{"compound": "MgCa2O(PO4)2", "space_group": "Pnma, no. 62", "method": "ML-r2SCAN+U", "effective mass of electrons [m_e]": 3.5}